Rough figures, taken from calculations and perturbed at random.

System: In0.9375Ga0.0625As0.125P0.875/InP on InP(001); functional: approximate HSE06 + SOC; conduction band offset of InP with respect to In0.9375Ga0.0625As0.125P0.875: 0.1 eV.
For the conduction band offset of In0.125Al0.75Ga0.125N with respect to Al0.1875Ga0.8125N of Al0.1875Ga0.8125N/In0.125Al0.75Ga0.125N on GaN(0001), approximate HSE06 + SOC yields about 0.46 eV.
For the β-(AlxGa1−x)2O3 (x = 0.25)/β-Al0.25In0.25Ga1.5O3 interface, coherently strained to (−201)-oriented β-Al0.5Ga1.5O3, the conduction band offset of β-Al0.25In0.25Ga1.5O3 with respect to β-Al0.5Ga1.5O3 at the approximate dielectric-dependent hybrid + SOC level of theory is about -0.35 eV.
According to approximate dielectric-dependent hybrid + SOC, the conduction band offset of β-Al0.25Ga1.75O3 with respect to β-Al0.75Ga1.25O3 for the β-(AlxGa1−x)2O3 (x = 0.375)/β-(AlxGa1−x)2O3 (x = 0.125) interface, coherently strained to (010)-oriented β-Ga2O3 equals about -0.66 eV.
The approximate dielectric-dependent hybrid + SOC prediction for the conduction band offset of β-Ga2O3 with respect to β-Al0.75Ga1.25O3 of β-Al0.75Ga1.25O3/β-Ga2O3 on β-Al0.25Ga1.75O3(010) is -0.8 eV.
Method: approximate HSE06 + SOC; property: conduction band offset of Hg0.6875Mg0.3125Se0.8125Te0.1875 with respect to Hg0.0625Cd0.9375S0.75Te0.25; structure: the Hg0.0625Cd0.9375S0.75Te0.25/Hg0.6875Mg0.3125Se0.8125Te0.1875 interface, coherently strained to (001)-oriented GaSb; value: about -0.4 eV.
